Estimated by a model fitted to DFT

Q: What does ML-r2SCAN+rVV10 give for cubic potassium hexafluorosilicate (111) covered by rhombohedral scandium chloride (0001)?
A: The work of separation is 0.17 J/m2.

Q: What does ML-r2SCAN+rVV10 give for Pnma PdSi(011) on R-3c InF3(01-12) (remark: this method failed a lab check: work of separation)?
A: The work of separation is 0.93 J/m2.

Task: estimate the ML-r2SCAN+rVV10 result for cubic silicon (110) covered by MAX-phase V2GaC (0001) (remark: this method failed a lab check: work of separation).
Answer: work of separation 4.04 J/m2

Task: estimate the ML-r2SCAN+rVV10 result for cubic strontium fluoride (110) covered by orthorhombic dinickel silicide (001) (remark: this method failed a lab check: work of separation).
Answer: work of separation 0.72 J/m2